Surrogate-model predictions

| compound | space group | case | functional | result |
|---|---|---|---|---|
| diamond cubic Si | - | Te–Na complex (Te<sub>Si</sub>–Na<sub>i</sub>) | ML-predicted hybrid DFT (HSE06) | association energy (isolated defects minus complex) for (Te<sub>Si</sub>–Na<sub>i</sub>)<sup>2+</sup> from Te<sub>Si</sub><sup>+</sup> + Na<sub>i</sub><sup>+</sup> -0.23 eV |
| SiC | F-43m | F migration by the interstitial mechanism, 3C, charge +1 | ML-DFT (r2SCAN) | migration barrier 2.33 eV |
| m-HfO<sub>2</sub> | - | C–F complex (C<sub>Hf</sub>–F<sub>i</sub>) | estimated hybrid DFT (HSE06) | association energy (isolated defects minus complex) for (C<sub>Hf</sub>–F<sub>i</sub>)<sup>3-</sup> from C<sub>Hf</sub><sup>2-</sup> + F<sub>i</sub><sup>-</sup> 0.51 eV |
| AlN | P6<sub>3</sub>mc | Ta<sub>i</sub> migration, wurtzite, charge state +1 | ML-estimated DFT (r2SCAN) | migration barrier 1.82 eV |